Neural-network predictions (not simulated directly).

A N atom occupying a Sb lattice site in orthorhombic Cs$_3$AlSb$_2$ (Ibam, #72) was studied in ML-HSE (remark: further charges may be stable), where its trap level E$_t$ − E$_v$ (0/-1) equals 1.19 eV.
A Ge atom occupying a Cd lattice site in monoclinic Ag$_2$CdSiSe$_2$S$_2$ (C2, #5) was studied in ML-r²SCAN with HSE06 band edges (remark: further charges may be stable), where its trap level E$_t$ − E$_v$ (0/-1) equals 1.68 eV.
Within ML-HSE, a Br atom occupying an O lattice site in orthorhombic Cs$_3$IO$_5$ (Cmcm, #63) (remark: further charges may be stable) is found to have a trap level E$_t$ − E$_v$ (0/-1) of 2.45 eV.
C on As's site in As2S3 (P-1) was studied in ML-HSE (remark: further charges may be stable), where its trap level E$_t$ − E$_v$ (0/-1) equals 0.93 eV.
Within ML-HSE, Se vacancy in Ag3NbSe2Te2 (Cmm2) (remark: further charges may be stable) is found to have a trap level E$_t$ − E$_v$ (0/-1) of 1.72 eV.
Within ML-r²SCAN with HSE06 band edges, a Zr atom occupying an Er lattice site in hexagonal Er$_3$CuSnS$_7$ (P6$_3$, #173) (remark: further charges may be stable; 4f levels left out) is found to have a trap level E$_t$ − E$_v$ (0/-1) of 2.19 eV.
A Si atom occupying a P lattice site in tetragonal CaZnGe$_2$P$_4$ (I$\bar{4}$, #82) was studied in ML-r²SCAN with HSE06 band edges (remark: further charges may be stable), where its trap level E$_t$ − E$_v$ (0/-1) equals 0.52 eV.
Within ML-r²SCAN, a Mg atom occupying an Al lattice site in hexagonal aluminium nitride (AlN) (P6$_3$mc, #186) (remark: further charges may be stable) is found to have a trap level E$_t$ − E$_v$ (0/-1) of 0.86 eV.
Mo vacancy in Ba3MgFeMo2O11 (P-1) was studied in ML-HSE (remark: further charges may be stable), where its trap level E$_t$ − E$_v$ (0/-1) equals 0.70 eV.
Antisite Ti on the Th sublattice in tetragonal Ba$_2$ThTiO$_6$ (P4mm, #99) was studied in ML-r²SCAN with HSE06 band edges (remark: further charges may be stable), where its trap level E$_t$ − E$_v$ (0/-1) equals 3.81 eV.
A C atom occupying a N lattice site in monoclinic Ga$_3$LaN$_4$ (Pm, #6) was studied in ML-HSE (remark: further charges may be stable), where its trap level E$_t$ − E$_v$ (0/-1) equals 0.85 eV.
A S atom occupying a F lattice site in α-calcium difluoride was studied in ML-r²SCAN with HSE06 band edges (remark: further charges may be stable), where its trap level E$_t$ − E$_v$ (0/-1) equals 4.78 eV.
Within ML-r²SCAN with HSE06 band edges, a C atom occupying an As lattice site in tetragonal zinc silicon diarsenide (ZnSiAs$_2$) (I$\bar{4}$2d, #122) (remark: further charges may be stable) is found to have a trap level E$_t$ − E$_v$ (0/-1) of 0.02 eV.
Within ML-r²SCAN+rVV10 with HSE06 band edges, a Ta atom occupying a W lattice site in hexagonal tungsten(IV) telluride (WTe$_2$) (P6$_3$/mmc, #194) (remark: further charges may be stable) is found to have a trap level E$_t$ − E$_v$ (0/-1) of 0.15 eV.
Within ML-r²SCAN with HSE06 band edges, interstitial N in K2BC3N3 (Fdd2) (remark: further charges may be stable) is found to have a trap level E$_t$ − E$_v$ (0/-1) of 2.12 eV.
A Li atom occupying a Cu lattice site in monoclinic Sr$_5$CuO$_6$ (C2/m, #12) was studied in ML-r²SCAN with HSE06 band edges (remark: further charges may be stable), where its trap level E$_t$ − E$_v$ (0/-1) equals 1.02 eV.